At the ML-r2SCAN with HSE06 band edges level, a MoP contact on c-BN (110) (remark: this method failed a lab check) shows a Schottky barrier to the valence band of 2.78 eV.

At the ML-r2SCAN with HSE06 band edges level, a TiCr2 contact on O-terminated diamond (001) (remark: this method failed a lab check) shows a Schottky barrier to the valence band of 2.17 eV.

According to ML-r2SCAN with HSE06 band edges, ScPt3 on β-Ga2O3(001) (remark: this method failed a lab check) has a Schottky barrier to the valence band of 3.88 eV.

At the ML-r2SCAN with HSE06 band edges level, an YSn3 contact on BAs (001) (remark: this method failed a lab check) shows a Schottky barrier to the valence band of 0.66 eV.

According to ML-r2SCAN with HSE06 band edges, a ZrSi2 contact on c-BN (110) (remark: this method failed a lab check) has a Schottky barrier to the valence band of 3.06 eV.

According to ML-r2SCAN with HSE06 band edges, Ni3Si on Ga2AsSb(110) (remark: this method failed a lab check) has a Schottky barrier to the valence band of 0.32 eV.

At the ML-r2SCAN with HSE06 band edges level, YNi on InAlAs2(001) (remark: this method failed a lab check) shows a Schottky barrier to the valence band of 1.17 eV.

At the ML-r2SCAN with HSE06 band edges level, an Yb3Si5 contact on 6H-SiC (000-1) (remark: this method failed a lab check) shows a Schottky barrier to the valence band of 1.01 eV.